Estimates, from a fitted model

For each compound: ML-estimated elastic constant C33 [GPa]; ML-estimated bulk modulus B [GPa]; ML-estimated total thermal conductivity [W/(m K)]; ML-estimated Debye temperature Θ_D [kelvin]
Sb0.5Bi0.5 = 42.5, 37.0, 10.5, 150
NiY2BaGe3N6 = 215, 118, 3.39, 430
ZrSe1.94S0.06 [P-3m1, No. 164] = 40.8, 36.0, 4.96, 220
Mn3.66Sn0.34 = 178, 103, 5.9, 390
Au2Mg = 143, 108, 129, 190
IAs = 37.8, 14.6, 1.18, 130
Pr0.92Ce0.08Br3 = 54, 30.5, 0.60, 170
NaRbSeO4 = 59, 29.6, 1.35, 280